Estimated by a model fitted to DFT

orthorhombic BaMgF4 (010) on top of SiO2 (100) [I-42d] | ML-r2SCAN+rVV10 | ideal work of separation: 1.38 J/m2
hexagonal Nd (0001) on top of rhombohedral ZrCl2 (0001) | ML-r2SCAN+rVV10 (remark: this method failed a lab check: work of separation) | ideal work of separation: 0.79 J/m2